compound, symmetry, method, r2SCAN electronic dielectric constant
monoclinic Nb3TeI2Br2Cl3, "Cm, No. 8", ML-r2SCAN, 6.63